Estimates, from a fitted model

# ML-estimated lattice constant [nm]; ML-estimated thermal conductivity k [W/mK]; ML-estimated Youngs modulus [GPa]; ML-estimated Debye temperature θ_D [K]
hexagonal K1 Pd1 Te1 [No. 194], 0.446 12.6 40.1 180
Ti0.81Hf0.19NiSn [F-43m], 0.607 6.6 170 402
rhombohedral Pr2Mn16.95Pd0.05C1.77 [No. 166], 0.82 3.18 162 371
cubic Ga1 O1 [No. 225], 0.465 15.9 119 384
cubic TmAl2.91In0.09 [No. 221], 0.429 56 139 403
hexagonal As4 La1 Rh6 [No. 187], 0.73 9.4 182 317
tetragonal Lu12Fe2.03Pb2.97 [No. 139], 0.90 1.20 86 191
trigonal As2 Cd2 Y1 [No. 164], 0.432 2.94 88 257